SrZn2MoN4 in Ama2, orthorhombic, Va_N defect | ML-DD-RSH-CAM (remark: further charges may be stable) | (+1/0) donor level above the valence band: 2.5 eV
Ag2ZnSnS4 (silver zinc tin sulfide) in I-4, tetragonal, Au_Zn defect | ML-r2SCAN with HSE06 band edges (remark: further charges may be stable) | (+1/0) donor level above the valence band: 0.3 eV
PdF4 in Fdd2, Te on F's site | ML-r2SCAN with HSE06 band edges (remark: further charges may be stable) | (+1/0) donor level above the valence band: 1.6 eV
ordered Mg0.25Cd0.75O in P-43m, cubic, Li_Mg defect | ML-r2SCAN with HSE06 band edges (remark: further charges may be stable) | (+1/0) donor level above the valence band: 0.5 eV
Sc2W3O12 (scandium tungstate) in Pbcn, orthorhombic, Hf_Sc defect | ML-DFT-HSE06 (remark: further charges may be stable) | (+1/0) donor level above the valence band: 4.9 eV
Pd3P2S8 (palladium thiophosphate) in P-3m1, trigonal, vanadium-on-palladium substitution | ML-DFT-HSE06 (remark: further charges may be stable) | (+1/0) donor level above the valence band: 1.3 eV
ordered InSb0.25P0.75 in Amm2, orthorhombic, H_i defect | ML-DD-RSH-CAM (remark: further charges may be stable) | (+1/0) donor level above the valence band: 0.6 eV
K6Na2Hf3PbO12 in P-1, triclinic, Pb_i defect | ML-r2SCAN with HSE06 band edges (remark: further charges may be stable) | (+1/0) donor level above the valence band: 2.6 eV
MgGeP2 in Pna21, Co on Mg's site | ML-r2SCAN with HSE06 band edges (remark: further charges may be stable) | (+1/0) donor level above the valence band: 0.1 eV
BaBi2Ta2O9 (barium bismuth tantalate) in Cmc21, orthorhombic, Bi_Ba defect | ML-DD-RSH-CAM (remark: further charges may be stable) | (+1/0) donor level above the valence band: 4.5 eV
MnHg2S3 in Imm2, interstitial H | ML-r2SCAN+rVV10 with HSE06 band edges (remark: further charges may be stable) | (+1/0) donor level above the valence band: 1.2 eV
ScVO4 in I41/amd, interstitial H | ML-r2SCAN with HSE06 band edges (remark: further charges may be stable) | (+1/0) donor level above the valence band: 3.3 eV
ZnP2 in P43212, Zn vacancy | ML-DFT-HSE06 (remark: further charges may be stable) | (+1/0) donor level above the valence band: 0.3 eV
ZrAuIn in F-43m, cubic, Ge_In defect | ML-r2SCAN with HSE06 band edges (remark: further charges may be stable) | (+1/0) donor level above the valence band: 0.6 eV
In4C2SeS in P-4m2, tetragonal, Mn_In defect | ML-DFT-HSE06 (remark: further charges may be stable) | (+1/0) donor level above the valence band: 0.2 eV
AgGaS2 (silver gallium sulfide) in I-42d, tetragonal, Sr_Ag defect | ML-DFT-HSE06 (remark: further charges may be stable) | (+1/0) donor level above the valence band: 2.3 eV
Y2AsS2 in C2/m, monoclinic, I_S defect | ML-DFT-HSE06 (remark: further charges may be stable) | (+1/0) donor level above the valence band: 0.9 eV
Ga2Mo3O12 (gallium molybdate) in Pbcn, orthorhombic, H_i defect | ML-DFT-HSE06 (remark: further charges may be stable) | (+1/0) donor level above the valence band: 3.9 eV
Au3Ge2Si3P6 in I-43m, Ge vacancy | ML-DFT-HSE06 (remark: further charges may be stable) | (+1/0) donor level above the valence band: 0.0 eV
MgAs2 in I4122, tetragonal, Te_As defect | ML-r2SCAN with HSE06 band edges (remark: further charges may be stable) | (+1/0) donor level above the valence band: 1.4 eV
Sr2MgAs2 in Cmc21, La on Sr's site | ML-DD-RSH-CAM (remark: further charges may be stable) | (+1/0) donor level above the valence band: 2.0 eV
BaAl2ThO6 in P-1, triclinic, Zr_Al defect | ML-DFT-HSE06 (remark: further charges may be stable) | (+1/0) donor level above the valence band: 5.3 eV
ordered Mg0.5Zn0.5S in Pna21, orthorhombic, S_i defect | ML-r2SCAN with HSE06 band edges (remark: further charges may be stable) | (+1/0) donor level above the valence band: 0.6 eV
Na3SbO3 in I-43m, cubic, H_i defect | ML-r2SCAN with HSE06 band edges (remark: further charges may be stable) | (+1/0) donor level above the valence band: 2.2 eV
PtS (platinum(II) sulfide) in P42/mmc, tetragonal, H_i defect | ML-DD-RSH-CAM (remark: further charges may be stable) | (+1/0) donor level above the valence band: 1.6 eV
InAs (indium arsenide) in F-43m, cubic, Va_As defect | ML-r2SCAN+rVV10 with HSE06 band edges (remark: further charges may be stable) | (+1/0) donor level above the valence band: 0.4 eV
Ra3ThS7 in Imm2, orthorhombic, S_Ra defect | ML-r2SCAN with HSE06 band edges (remark: further charges may be stable) | (+1/0) donor level above the valence band: 0.6 eV
SrRu2O4 in C2/m, monoclinic, Va_O defect | ML-DFT-HSE06 (remark: further charges may be stable) | (+1/0) donor level above the valence band: 0.5 eV
Sr6CaZr(BO3)6 in R-3, rhombohedral, Al_B defect | ML-r2SCAN with HSE06 band edges (remark: further charges may be stable) | (+1/0) donor level above the valence band: 0.9 eV
SiS2 (silicon disulfide) in Fdd2, orthorhombic, W_S defect | ML-DFT-HSE06 (remark: further charges may be stable) | (+1/0) donor level above the valence band: 1.8 eV
C2H16B9N in P21, monoclinic, Cr_C defect | ML-DFT-HSE06 (remark: further charges may be stable) | (+1/0) donor level above the valence band: 1.2 eV
Sr3Ga2O6 in I4/mmm, tetragonal, La_Sr defect | ML-DFT-HSE06 (remark: further charges may be stable) | (+1/0) donor level above the valence band: 2.9 eV